Compound & Symmetry & System & Functional & Remark & Result \\
\hline
Ge4 K7 Mg1 Zn4 & P-43m & - & ML-r2SCAN+rVV10 & - & bulk modulus 22.3 GPa \\
Au3 Sb2 Sn2 & C2/m & - & ML-r2SCAN+rVV10 & - & formation energy -0.03 eV per atom \\
Ir2 N9 Sc10 Zr2 & Pmmn & - & ML-r2SCAN & - & resistivity at 300 K 33.6 μΩ cm \\
Bi1 Ga1 Lu3 Re6 Si3 & P-6 & - & ML-PBEsol & - & bulk modulus 174 GPa \\
amorphous Fe75B25 oxynitride with 30% N & - & - & ML-r2SCAN+rVV10 & a learned potential made the glass & formation energy -1.53 eV/atom \\
monolayer ZrS2 on NbSe2 & - & - & ML-r2SCAN+rVV10 with HSE06 band edges & this method failed a lab check & electron barrier 0.69 eV \\
Br1 H1 O1 Sn1 & R3m & N(H) defect, in the growth environment that most promotes this defect & ML-r2SCAN with HSE06 band edges & further charges may be stable & formation energy with Fermi level in mid gap 2.35 eV \\
lanthanum trihydroxide (La(OH)3) & P63/m & (10-11) facet, from the bulk band edges & ML-r2SCAN & - & ionization potential 5.64 eV \\
glassy S54Ge39Si7 & - & - & ML-r2SCAN+D3 & a learned potential made the glass & formation energy -0.28 eV/atom \\
amorphous Ti75Si25 oxynitride with 34% N & - & - & ML-r2SCAN & a learned potential made the glass & formation energy -2.19 eV/atom \\
C2 Ge1 Nb4 & Cmcm & (111) facet & ML-r2SCAN & - & surface energy 2.21 J/m² \\
KCdF3 & Pm-3m & F migration by the vacancy mechanism, charge: -1, path: the easiest & ML-r2SCAN on a learned potential's paths & - & migration barrier 0.13 eV \\